Machine-learning estimates for known or invented materials (not first-principles results).

[ML-DFT (r2SCAN)] Ca₃In₂FePt₄Au₃ [No. 194]: Debye temperature = 194 K
[ML-DFT (r2SCAN)] Cs₂LaNb₂O₇Cl [No. 2]: refractive index = 1.79